# A fitted model's guesses for real and hypothetical materials (not calculations)

When the (101) surface of La-Sc-In compound LaSc5In4 (P4/mmm) is calculated with ML-r²SCAN, the γ_surf is 1.1 J/m².